Crystal, Symmetry, Method, Result
Hf3NiIr2GaAl2, Amm2, ML-DFT (r2SCAN), second-order elastic constant C66 119.2 GPa
ZrMgCoSi2, I-4m2, ML-DFT (r2SCAN), lowest volume plasmon energy Ep 17.8 eV
Sr₂SiRuB₂, P-4m2, ML-r2SCAN+rVV10, imaginary part of the dielectric function at 633 nm 8.1
Sc₃IrPt₂Ni₃, P-62m, ML-DFT (r2SCAN), second-order elastic constant C12 142 GPa
ordered TaSi₀.₅Sn₀.₅, Ama2, ML-DFT (r2SCAN), Poisson coefficient 0.298
SrCa8, I4/mmm, ML-DFT (r2SCAN), luminous transmittance of a 10 nm thick film 66.9 %
AgAsGe₂O₆, C2/c, ML-DFT (r2SCAN), effective mass of the electron polaron 2.08 m_e
PdCuAu₃, Fmmm, ML-DFT (r2SCAN), negative of the ratio of the real to the imaginary part of the permittivity at 633 nm 0.58